{"compound": "triclinic Bi4Ta2O11", "space_group": "P-1, no. 2", "method": "ML-r2SCAN", "estimated least direct gap with spin-orbit coupling [eV]": 3.09}
{"compound": "tetragonal Ta4Co5As5", "space_group": "I-4, no. 82", "method": "ML-HSE06", "estimated least direct gap with spin-orbit coupling [eV]": 2.00}
{"compound": "rhombohedral Sr6U2Te3Se9", "space_group": "R-3c, no. 167", "method": "ML-r²SCAN+rVV10", "estimated least direct gap with spin-orbit coupling [eV]": 0.39}
{"compound": "trigonal CsPa(PO4)2", "space_group": "P-3, no. 147", "method": "ML-r2SCAN", "estimated least direct gap with spin-orbit coupling [eV]": 2.82}
{"compound": "RaWO4", "space_group": "I41/a", "method": "ML-HSE06", "estimated least direct gap with spin-orbit coupling [eV]": 6.37}
{"compound": "tetragonal ordered Cs2Se0.5S0.5", "space_group": "P4/mmm, no. 123", "method": "ML-r²SCAN+rVV10", "estimated least direct gap with spin-orbit coupling [eV]": 2.11}
{"compound": "monoclinic KAuSnS3", "space_group": "C2/m, no. 12", "method": "ML-r²SCAN+rVV10", "estimated least direct gap with spin-orbit coupling [eV]": 1.62}
{"compound": "monoclinic Ba2MgCaTe4", "space_group": "P2/m, no. 10", "method": "ML-HSE06", "estimated least direct gap with spin-orbit coupling [eV]": 2.01}
{"compound": "monoclinic Tl4ScSbO6", "space_group": "C2, no. 5", "method": "ML-HSE06", "estimated least direct gap with spin-orbit coupling [eV]": 2.31}
{"compound": "monoclinic Sr17HgSbAs13", "space_group": "P21, no. 4", "method": "ML-HSE06", "estimated least direct gap with spin-orbit coupling [eV]": 1.42}
{"compound": "orthorhombic Mg11HgPb2S14", "space_group": "C2221, no. 20", "method": "ML-HSE06", "estimated least direct gap with spin-orbit coupling [eV]": 2.33}
{"compound": "triclinic FrAs4O6F", "space_group": "P-1, no. 2", "method": "ML-r²SCAN+rVV10", "estimated least direct gap with spin-orbit coupling [eV]": 4.04}
{"compound": "rhombohedral Mg2AuO2Cl", "space_group": "R-3m, no. 166", "method": "ML-r2SCAN", "estimated least direct gap with spin-orbit coupling [eV]": 2.42}
{"compound": "orthorhombic Cs3CuCl5", "space_group": "Pnma, no. 62", "method": "ML-r²SCAN+rVV10", "estimated least direct gap with spin-orbit coupling [eV]": 0.93}
{"compound": "monoclinic Cs2KPa3N6", "space_group": "C2/c, no. 15", "method": "ML-r²SCAN+rVV10", "estimated least direct gap with spin-orbit coupling [eV]": 1.78}
{"compound": "triclinic C16H24Br4N2Ga", "space_group": "P1, no. 1", "method": "ML-HSE06", "estimated least direct gap with spin-orbit coupling [eV]": 3.45}